ML-r²SCAN predicts that amorphous Ta86Mg14 oxynitride with 41% N (remark: a learned potential made the glass) has an ε_s of 23.5. ML-r²SCAN gives Sn₅Tc₆MgHf₃ (space group P4/mmm, tetragonal) a bulk modulus of 160 GPa. ML-r2SCAN+U gives MnMgY₂O₆ (space group C2/m, monoclinic) an electron band mass of 3.0 mₑ. ML-HSE06 + spin-orbit coupling predicts that the InAs/InₓAl₁₋ₓSb (x = 0.4375) heterojunction on a (001) GaSb substrate (remark: this method failed a lab check) has a ΔE_v (InAs relative to In₀.₄₃₇₅Al₀.₅₆₂₅Sb) of -0.51 eV. ML-r²SCAN predicts that HgLi₂Se₂ (space group C2/m, monoclinic) has an electron band mass of 0.46 mₑ. ML-r²SCAN gives Zr4N3 (space group I-43m) an enthalpy of formation of -1.67 eV per atom. ML-r2SCAN+U gives Ga₆Ba₃GeC₂O₁₈ (space group Cmcm, orthorhombic) a predicted VBM–CBM gap of 3.82 eV. ML-r2SCAN+rVV10 predicts that ZrCsTe₂ (space group C2/c, monoclinic) has an effective mass (holes) of 3.01 mₑ. ML-r2SCAN+rVV10 with HSE06 band edges predicts that Pm-3m YbIn(100) on Fm-3m SrTe(100) (remark: this method failed a lab check) has an E_c − E_F at the interface of 0.26 eV. ML-r2SCAN+rVV10 gives HgInTe₂ (space group P2₁/c, monoclinic) a bulk modulus of 23.0 GPa. ML-r2SCAN+rVV10 predicts that La₆CaSr₂Po₁₂ (space group R3, rhombohedral) has a predicted VBM–CBM gap of 1.53 eV. ML-r²SCAN gives a single Bi ↔ Sr site swap in SrBi₂O₄ (space group P4/ncc, tetragonal) (charge: 0) a swap energy ΔE_swap for two nearby atoms of 1.42 eV. ML-r²SCAN gives a-In₀.₅₇W₀.₄₃ (2.738 g/cm3) (remark: a learned potential made the glass) an ε_s of 19.9. ML-r2SCAN+rVV10 with HSE06 band edges gives iodine-site tellurium in Ba₃S₄I₂ (space group C2/c, monoclinic) (remark: further charges may be stable) a (+1/0) level relative to the valence band maximum of 0.75 eV. ML-r2SCAN+U gives TiNiGe₃RuO₁₁ (space group P2, monoclinic) a shear modulus of 108 GPa. ML-r2SCAN+rVV10 gives a rhombohedral Bi₂Te₃ (0001)/bcc W (100) stack, lattice match 3 (remark: this method failed a lab check) an ideal work of separation of 2.52 J/m2. ML-r²SCAN gives V₂SrCuO₇ (space group P2/c, monoclinic) a shear modulus of 31.8 GPa. ML-r²SCAN gives an amorphous SiO₂/HfO₂ stack with an oxide layer whose cations are 75% cesium and 25% strontium (remark: a learned potential made the glass; this method failed a lab check; the HfO2 is largely crystalline) a shift in threshold voltage of -2.056 V. ML-r²SCAN predicts that a LaV gate electrode on amorphous HfO₂ (remark: a learned potential made the glass; this method failed a lab check) has a gate electrode EWF of 3.30 eV. ML-r²SCAN gives the (010) surface plane of MoBiCaNaO₆ (space group Pna2₁, orthorhombic) an ionization energy of 6.58 eV. ML-r²SCAN predicts that AgCd on amorphous HfO2 (remark: a learned potential made the glass) has a work of separation with slabs frozen at the interface geometry of 0.60 J/m2. ML-r2SCAN+rVV10 with HSE06 band edges predicts that tetragonal Th₂N₂Te (102) contacted by fcc Rh (110) (remark: this method failed a lab check) has an E_c − E_F at the interface of 1.36 eV. ML-r²SCAN predicts that K2Ag5LiO8 (space group P-4m2) has an enthalpy of formation of -0.61 eV per atom. ML-r2SCAN+rVV10 gives C₁₆H₆S₆ (space group C2/c, monoclinic) a shear modulus of 6.4 GPa.